LiYZnP2 (P3m1) by ML-DFT (r2SCAN) => maximum effective transverse piezoelectric coefficient e_31,f 0.99 C m⁻²
tetragonal InGaAs2(100) [zincblende (110)]/sulvanite-type Cu3TaTe4(100) by ML-r2SCAN+rVV10 with HSE06 band edges => conduction-band edge of InGaAs2 above that of Cu3TaTe4 -0.79 eV